These calculated values have been blurred a little, so none is exact

polar orthorhombic HfO2, Sr_Hf-Ta_Hf complex | approximate HSE06 | ε(-1/-2) above the valence band maximum: 5.1 eV
4H-SiC, S in place of one C atom beside B at a C site | approximate HSE06 | binding energy (positive if they attract) (B_C(-1) + S_C(0) → B_C–S_C(-1)): -0.38 eV
monoclinic ZrO2, Mg on the Zr sublattice in the first coordination shell of Sr on the Zr sublattice | approximate HSE06 | complex binding energy for total charge -4: -0.88 eV
wurtzite GaN (P63mc), Be_Ga-V_Ga pair | approximate HSE06 (remark: Be_Ga–v_Ga can rearrange into a lower defect) | binding energy (positive if they attract) (Be_Ga(-1) + v_Ga(-1) → Be_Ga–v_Ga(-2)): -0.01 eV
SiGe, ordered as zinc blende (the real alloy is random), K_int^+1 | approximate r2SCAN | migration barrier (in all three dimensions): 1.41 eV